AgLi2Na3As2 [R-3m] by ML-r2SCAN+rVV10 and r2SCAN => hole Frohlich coupling 1.05
Pt2CoGd3 [P4/mmm] by ML-DFT (r2SCAN) => width of hyperbolic range 0.000 eV
CrAl3Zn2S8 [R-3m] by ML-DFT (r2SCAN) => log moment slope with log volume 0.30
Nb-terminated 211 MAX-structured Nb2AlC(0001) covered by CuZn(110) by ML-r2SCAN+rVV10 => spacing 2.25 Å
AmSrCu2O6 [R3] by ML-DFT (r2SCAN) => spin polarisation at Fermi level 100 %
FAuGe2 [P21/m] by ML-DFT (r2SCAN) => lowest plasmon 12.8 eV
HfY3C4 [Cmmm] by ML-DFT (r2SCAN) => interband ε2 (0.5 eV) 27.4
GaLaCaO4 [Pnma] by ML-DFT (r2SCAN) => ionic permittivity 8.1